To the reader: each result here is what a machine-learned model estimates the named functional would give, not a calculation or measurement. Some random noise has been added.

The table lists the surrogate DFT-HSE06 defect binding energy (pair and separate parts all uncharged, positive means bound) for an adsorbed Mn atom and Sc on the W sublattice in adjacent positions in the single-layer tungsten disulfide lattice as 2.6 eV.
Surrogate DFT-HSE06 puts the pair binding energy for N on the Mo sublattice directly beside a single Cl adatom in single-layer molybdenum ditelluride (remark: all defects neutral) at 1.54 eV.
In surrogate DFT-HSE06, the E_bind (neutral defects, positive if bound) associated with the Te_O-Bi_O associate in beta-Ga2O3 is -0.4 eV.
The surrogate DFT-HSE06 result for the binding energy for neutral defects (> 0 is attractive) of the O(i)-Cl(O) associate in sinoite (Si2N2O) is about 4.75 eV.
Density functional theory with surrogate DFT-HSE06 puts the neutral complex binding energy for one Co atom in place of a host W atom and Re on the W sublattice side by side in single-layer tungsten diselenide at 0.6 eV.
Within the surrogate DFT-HSE06 approximation, the association energy for neutral defects (positive = bound) for the Bi_{O}-Nb_{In} complex in bixbyite indium sesquioxide takes the value about 0.3 eV.
Property: association energy (neutral pair from neutral constituents, isolated defects minus complex); system: Cl at an interstitial site next to a Br-on-Te substitution (Cl_i–Br_Te) in zinc telluride (ZnTe); surrogate DFT-HSE06 value: 2.3 eV.
Evaluating the binding energy (positive if they attract) (between neutral defects) for a chromium–molybdenum defect pair (Cr_{i}–Mo_{Hf}) in orthorhombic HfO2 (Pca21) with surrogate DFT-HSE06 gives 5.7 eV.
The entry for the Au-Mn pair (Au$_{i}$–Mn$_{i}$) in hafnium silicate (I4$_1$/amd) records the surrogate DFT-HSE06 binding energy of the complex (energy released on pairing) for neutral pair from neutral constituents as 3.2 eV.
The binding energy (positive if they attract) (between neutral defects) obtained with surrogate DFT-HSE06 for a N_i-Bi_Sr pair in tetragonal SrTiO3 is 3.2 eV.
For a system consisting of the B_i–N_O center in magnesium oxide, the surrogate DFT-HSE06 binding energy (positive if they attract) (between neutral defects) is 4.7 eV.
With exchange and correlation described by surrogate DFT-HSE06, the pair binding energy for neutral defects (positive if bound) for a complex of a zinc vacancy and a sulfur interstitial defect in IGZO (InGaZnO4) (P2/m, No. 10, alloy in an ordered configuration) is 5.0 eV.
Q: What is the surrogate DFT-HSE06 pair binding energy for neutral defects (positive means attraction) for the Mn_{Ti}-C_{O} associate in tetragonal strontium titanium oxide? A: 2.8 eV.
The surrogate DFT-HSE06 neutral-pair binding energy (positive when the pair is more stable than its separate neutral parts) for the 1NN complex of an extra Mn atom on the monolayer with the O adatom in single-layer molybdenum ditelluride is about 0.6 eV.
Surrogate DFT-HSE06 predicts the complex binding energy (neutral pair from neutral constituents, isolated defects minus complex) for Te substituting for O paired with the Li interstitial in tetragonal tin(II) oxide to be 0.3 eV.
In surrogate DFT-HSE06, the binding energy (positive if they attract) (between neutral defects) associated with the Cd_Hf–Re_Hf pair in monoclinic HfO2 is 1.96 eV.
With exchange and correlation described by surrogate DFT-HSE06, the binding energy (positive if they attract) (between neutral defects) for an In–Cd defect pair (In_{Y}–Cd_{Y}) in cubic yttrium(III) oxide (Ia-3) is 0.6 eV.
